Inset: Rh3YP; ML-estimated hardness = 7.0 GPa.
Inset: Nb3Cd2KO10 [P4/mmm]; ML-estimated a-axis length = 3.943 Angstrom.
Inset: Hg2Ag2K4Se5; ML-estimated band gap energy = 1.39 eV.
Inset: BiTe0.06S0.94Br (Pnma); ML-estimated band gap energy = 1.80 eV.
Inset: MnPIr2; ML-estimated heat of formation = -0.46 eV/atom.
Inset: DyCsF4; ML-estimated heat of formation = -3.94 eV/atom.
Inset: CsHf0.4W1.6O6 (Fd-3m); ML-estimated band gap energy = 3.36 eV.
Inset: BaCu1.88Pd0.12O2; ML-estimated band gap energy = 2.59 eV.
Inset: RbClO2F2; ML-estimated heat of formation = -1.26 eV/atom.
Inset: P4/mmm Er2Cu0.02Co0.98Ga8; ML-estimated cell parameter c = 14.7 Å.
Inset: Au0.15Cu0.12Ni0.03Te0.7; ML-estimated elastic constant C44 = 23 gigapascals.
Inset: SmSb11Nb11; ML-estimated electrical resistivity = 299 microhm-centimetres.
Inset: Mg2O; ML-estimated highest Γ-point phonon frequency = 415 cm⁻¹.
Inset: Fm-3m Fe0.05Cr0.95CoNi; ML-estimated shear modulus = 96 gigapascals.
Inset: Ag2Te0.98O0.02; ML-estimated Youngs modulus = 46.8 GPa.
Inset: P6_3/mmc AgCeSb; ML-estimated cell parameter c = 12.7 Å.